tetragonal Rb2CaTiO4 (#82) | ML-r2SCAN | me* 0.58 m0
monoclinic CaCl9F7 (#8) | ML-r2SCAN+rVV10 | me* 1.83 m0